Throughout this document, values are a machine-learned model's estimates of what the named functional would produce, not calculations or measurements. Some random noise has been added.

If ML-predicted r2SCAN is used for the Ca2N (relaxed from COD 2200084)/Si(111) heterointerface hosting the S_Si substitutional defect (remark: an idealized interface), the resulting segregation energy (minimum dopant energy over interface sites minus its energy within the semiconductor) is -2.40 eV.
The interfacial segregation energy (energy at the preferred interface site, taking the semiconductor interior as zero) for the As-on-Ge substitution in the interfacial region of amorphous PrYO3/Ge(001) (remark: an idealized interface; a learned potential made the glass), according to ML-predicted r2SCAN, is -0.23 eV.
In the ML-predicted r2SCAN description of an interface between amorphous ErLaO3 and Si(001) containing interstitial Sc (remark: an idealized interface; a learned potential made the glass), the segregation energy (final minus initial energy as the dopant leaves the semiconductor interior for the best interface site) is -5.4 eV.
[ML-predicted r2SCAN] The segregation energy (negative when the best interface site is more stable than a site inside the semiconductor) for an extra Cu atom between lattice sites at the interface that Si(110) forms with Mg (remark: an idealized interface) is -1.36 eV.
For a system consisting of Mg substituting for Si in the interfacial region of TaAl3/Si(001) (remark: an idealized interface), the ML-predicted r2SCAN segregation energy (minimum dopant energy over interface sites minus its energy within the semiconductor) is about -1.5 eV.
The short answer is that the ML-predicted r2SCAN interface segregation energy for Ca on Ge(001) with an extra Co atom between lattice sites at the interface (remark: an idealized interface) is -1.63 eV.
Note on Sb substituting for Si located at the Si(001)/VRh (relaxed from COD 1523175) boundary (remark: an idealized interface): interfacial segregation energy with ML-predicted r2SCAN is -0.8 eV.
The entry for an interstitial Ru atom at the buried interface of Er3Si5-covered Ge(001) (remark: an idealized interface) records the ML-predicted r2SCAN bulk-to-interface segregation energy as about -2.6 eV.
For the As_Si substitutional defect at the Si(110) face beneath a layer of Ti2Pd (remark: an idealized interface), we find the ML-predicted r2SCAN bulk-to-interface segregation energy to be -1.3 eV.
For an interstitial Pd atom at the junction of Zn and Ge(001) (remark: an idealized interface), ML-predicted r2SCAN gives the segregation energy (minimum dopant energy over interface sites minus its energy within the semiconductor) as -2.5 eV.
In this work, the segregation energy (final minus initial energy as the dopant leaves the semiconductor interior for the best interface site) for the amorphous Mg0.8Al0.2O1.1/Si(001) interface with Be on a host lattice site (remark: an idealized interface; a learned potential made the glass) at the ML-predicted r2SCAN level is about -1.1 eV.
The ML-predicted r2SCAN number for the bulk-to-interface transfer energy (dopant energy at the best interface site minus that in the semiconductor) of interstitial H at the interface that Si(001) forms with amorphous ErLaO3 (remark: an idealized interface; a learned potential made the glass) is about -1.5 eV.
